* a-Ti0.51Mg0.29Ge0.16Ga0.04O1.69: ML-r²SCAN+rVV10 (remark: a learned potential made the glass) formation energy relative to the pure elements -2.92 eV atom⁻¹
* a-Si-W (10 at.% W, balance Si, ρ = 2.202 g/cm³): ML-r²SCAN+rVV10 (remark: a learned potential made the glass) formation energy relative to the pure elements 0.28 eV atom⁻¹
* Co0.41Fe0.4Nb0.19 metallic glass: ML-DFT-r2SCAN (remark: a learned potential made the glass) formation energy relative to the pure elements 0.09 eV atom⁻¹
* a-C0.68B0.32 (ρ = 3.122 g/cm³): ML-r²SCAN+rVV10 (remark: a learned potential made the glass) formation energy relative to the pure elements 0.54 eV atom⁻¹
* Ir0.61Ni0.31Lu0.08 metallic glass: ML-DFT-r2SCAN (remark: a learned potential made the glass) formation energy relative to the pure elements -0.06 eV atom⁻¹
* amorphous B65Ag24Hf11 oxide: ML-r²SCAN+rVV10 (remark: a learned potential made the glass) formation energy relative to the pure elements -2.38 eV atom⁻¹
* amorphous aluminum silicon oxynitride (Al0.68Si0.32O0.511N0.766): ML-r²SCAN+rVV10 (remark: a learned potential made the glass) formation energy relative to the pure elements -1.97 eV atom⁻¹
* amorphous Ge45Ta31Se24: ML-r²SCAN+rVV10 (remark: a learned potential made the glass) formation energy relative to the pure elements -0.22 eV atom⁻¹
* W0.48Ta0.29Si0.23 metallic glass: ML-DFT-r2SCAN (remark: a learned potential made the glass) formation energy relative to the pure elements 0.04 eV atom⁻¹
* amorphous silicon boron titanium oxynitride (Si0.66B0.22Ti0.12O1.194N0.464): ML-r²SCAN+rVV10 (remark: a learned potential made the glass) formation energy relative to the pure elements -2.31 eV atom⁻¹
* a-Si0.44Al0.41Sr0.15O1.65: ML-r²SCAN+rVV10 (remark: a learned potential made the glass) formation energy relative to the pure elements -3.15 eV atom⁻¹
* amorphous silicon zirconium phosphorus oxynitride (Si0.41Zr0.37P0.22O0.906N0.803): ML-r²SCAN+rVV10 (remark: a learned potential made the glass) formation energy relative to the pure elements -2.18 eV atom⁻¹
* Ta0.55Sc0.4Ti0.05 metallic glass: ML-DFT-r2SCAN (remark: a learned potential made the glass) formation energy relative to the pure elements 0.21 eV atom⁻¹
* a-In0.6Mg0.16Zn0.15Sn0.09O1.39: ML-r²SCAN+rVV10 (remark: a learned potential made the glass) formation energy relative to the pure elements -1.89 eV atom⁻¹
* a-Se0.82Te0.13Ge0.05: ML-r²SCAN+rVV10 (remark: a learned potential made the glass) formation energy relative to the pure elements 0.06 eV atom⁻¹
* amorphous Si41Ge14S17Se28: ML-r²SCAN+rVV10 (remark: a learned potential made the glass) formation energy relative to the pure elements -0.21 eV atom⁻¹
* a-Si0.54Zn0.4La0.06O1.57: ML-r²SCAN+rVV10 (remark: a learned potential made the glass) formation energy relative to the pure elements -2.60 eV atom⁻¹
* amorphous Si69Co15Ni9B7 oxynitride with 7% N: ML-r²SCAN+rVV10 (remark: a learned potential made the glass) formation energy relative to the pure elements -2.59 eV atom⁻¹
* a-Si0.56W0.26Ti0.18: ML-DFT-r2SCAN (remark: a learned potential made the glass) formation energy relative to the pure elements -0.13 eV atom⁻¹
* amorphous silicon phosphorus zirconium oxynitride (Si0.53P0.27Zr0.2O1.474N0.44): ML-r²SCAN+rVV10 (remark: a learned potential made the glass) formation energy relative to the pure elements -2.49 eV atom⁻¹
* amorphous carbon-hydrogen (93 at.% C and 7 at.% H, ρ = 2.298 g/cm³): ML-r²SCAN+rVV10 (remark: a learned potential made the glass) formation energy relative to the pure elements 0.53 eV atom⁻¹
* amorphous Ta85Ga8Ti7 oxide: ML-r²SCAN+rVV10 (remark: a learned potential made the glass) formation energy relative to the pure elements -2.98 eV atom⁻¹
* a-Hf0.9Ta0.07La0.03O2.02: ML-r²SCAN+rVV10 (remark: a learned potential made the glass) formation energy relative to the pure elements -3.69 eV atom⁻¹
* a-B0.53Si0.35Al0.07Ca0.05O1.65: ML-r²SCAN+rVV10 (remark: a learned potential made the glass) formation energy relative to the pure elements -2.77 eV atom⁻¹
* amorphous Fe77Co17Y6: ML-DFT-r2SCAN (remark: a learned potential made the glass) formation energy relative to the pure elements 0.08 eV atom⁻¹
* amorphous Sb24As14Te38Se24: ML-r²SCAN+rVV10 (remark: a learned potential made the glass) formation energy relative to the pure elements -0.02 eV atom⁻¹
* amorphous Hf71Sc24Zr5 oxynitride with 38% N: ML-r²SCAN+rVV10 (remark: a learned potential made the glass) formation energy relative to the pure elements -2.95 eV atom⁻¹
* Co0.93Zr0.07 metallic glass: ML-DFT-r2SCAN (remark: a learned potential made the glass) formation energy relative to the pure elements 0.05 eV atom⁻¹
* amorphous Mn63Hf28Al9 oxide: ML-r²SCAN+rVV10 (remark: a learned potential made the glass) formation energy relative to the pure elements -2.41 eV atom⁻¹
* amorphous N54Al46 oxide: ML-r²SCAN+rVV10 (remark: a learned potential made the glass) formation energy relative to the pure elements -2.00 eV atom⁻¹
* a-Ta0.53P0.27Ge0.2: ML-r²SCAN+rVV10 (remark: a learned potential made the glass) formation energy relative to the pure elements -0.34 eV atom⁻¹
* a-Ba0.63B0.37O1.19: ML-r²SCAN+rVV10 (remark: a learned potential made the glass) formation energy relative to the pure elements -2.98 eV atom⁻¹